Estimated by a model fitted to DFT

- tetragonal Cr5B3(001) covered by cubic Ca(100): ML-r²SCAN+rVV10 ideal work of separation 2.85 J/m2
- tetragonal Mo5Si3(100) covered by hexagonal Hf(10-10): ML-r²SCAN+rVV10 ideal work of separation 4.51 J/m2
- cubic ScPtSb(110) covered by tetragonal ZrO2(100): ML-r²SCAN+rVV10 ideal work of separation 1.65 J/m2
- trigonal PtSe2(0001) covered by orthorhombic Nb2C(201): ML-r²SCAN+rVV10 ideal work of separation 2.03 J/m2
- hexagonal MnAs(10-10) covered by orthorhombic ZrSi2(010): ML-r²SCAN+rVV10 ideal work of separation 2.07 J/m2
- cubic LuNiSb(110) covered by tetragonal IrO2(100): ML-r²SCAN+rVV10 (remark: this method failed a lab check: work of separation) ideal work of separation 3.69 J/m2
- cubic LiAlSi(100) covered by tetragonal MgGeAs2(001): ML-r²SCAN+rVV10 ideal work of separation 2.83 J/m2
- cubic Cu(111) covered by monoclinic Pt5Se4(001): ML-r²SCAN+rVV10 ideal work of separation 1.92 J/m2
- tetragonal TiAl3(001) covered by orthorhombic LaRh(010): ML-r²SCAN+rVV10 ideal work of separation 2.36 J/m2
- cubic SrTiO3(100) covered by cubic NbRh3(111): ML-r²SCAN+rVV10 (remark: this method failed a lab check: work of separation) ideal work of separation 1.95 J/m2
- SrO-terminated SrTiO3(001) (cubic perovskite type) with a RuAl(110) overlayer: ML-r²SCAN+rVV10 (remark: this method failed a lab check: a work of adhesion's change between two substrates) ideal work of separation 0.85 J/m2
- cubic Co(110) covered by tetragonal MnIr(101): ML-r²SCAN+rVV10 ideal work of separation 4.33 J/m2
- tetragonal InGaAs2(100) [zincblende (110)] covered by orthorhombic Ti3B4(001): ML-r²SCAN+rVV10 (remark: this method failed a lab check: work of separation) ideal work of separation 2.2 J/m2
- hexagonal WC(11-20) covered by orthorhombic Cu3Al(021): ML-r²SCAN+rVV10 ideal work of separation 3.37 J/m2
- cubic BaSnO3(100) covered by hexagonal PtSb(10-10): ML-r²SCAN+rVV10 (remark: this method failed a lab check: work of separation) ideal work of separation 0.78 J/m2
- Fd-3m NdPt2(110) on Immm Sr2PdO3(001): ML-r²SCAN+rVV10 (remark: this method failed a lab check: work of separation) ideal work of separation 1.48 J/m2